Estimated by a model fitted to DFT

## monoclinic ZrO2 (P21/c), Cl on O's site next to Si on O's site
ML-hybrid DFT (HSE06) results
E_bind (neutral pair from neutral constituents, isolated defects minus complex): 2.25 eV

## m-hafnia, complex of a fluorine-on-oxygen substitution and a phosphorus-on-oxygen substitution
surrogate hybrid DFT (HSE06) results
remark: shallow levels aren't counted
transition level ε(+2/0) measured from the VBM: 2.26 eV

## hexagonal gallium nitride, complex of a beryllium-on-gallium substitution and interstitial iron
ML-predicted hybrid DFT (HSE06) results
E_bind (Be_{Ga}^-1 + Fe_{i}^+1 -> (Be_{Ga}-Fe_{i})^0, isolated defects minus complex): 1.23 eV

## silicon-I, complex of substitutional antimony and interstitial iron
estimated hybrid DFT (HSE06) results
E_bind (neutral pair from neutral constituents, isolated defects minus complex): 0 eV

## wurtzite aluminum nitride, complex of a phosphorus-on-nitrogen substitution and interstitial nickel
ML-predicted hybrid DFT (HSE06) results
remark: shallow levels aren't counted
transition level ε(+1/0) measured from the VBM: 2.69 eV

## c-indium(III) oxide, complex of an aluminum-on-indium substitution and a beryllium-on-indium substitution
ML-estimated hybrid DFT (HSE06) results
E_bind (Al_{In}^0 + Be_{In}^-1 -> (Al_{In}-Be_{In})^-1, isolated defects minus complex): -0.04 eV

## SiC (silicon carbide) (P63mc), diffusion of carbon-site fluorine via carbon vacancies, 4H, 1+ charge state
estimated DFT (r2SCAN) results
migration barrier: 3.77 eV

## monoclinic gallium(III) oxide, complex of a molybdenum-on-gallium substitution and interstitial vanadium
surrogate hybrid DFT (HSE06) results
E_bind (Mo_{Ga}^0 + vanadium_{i}^0 -> (Mo_{Ga}-vanadium_{i})^0, isolated defects minus complex): 0.7 eV

## cubic Y2O3 (Ia-3), F on O's site next to Ga on Y's site
ML-predicted hybrid DFT (HSE06) results
remark: shallow levels aren't counted
transition level ε(+1/-1) measured down from the CBM: 0.97 eV

## low quartz (silica), complex of interstitial copper and a native oxygen interstitial
ML-hybrid DFT (HSE06) results
E_bind (neutral pair from neutral constituents, isolated defects minus complex): 4.77 eV

## diamond (carbon), complex of substitutional germanium and substitutional rhenium
ML-estimated hybrid DFT (HSE06) results
E_bind (n-type limit, E_F = E_c, isolated defects minus complex): 0.01 eV

## GeO2 (germania) (P3121), interstitial chromium (Cr_{i}) diffusion, α-quartz, 1+ charge state
ML-predicted DFT (r2SCAN) results
migration barrier: 0.32 eV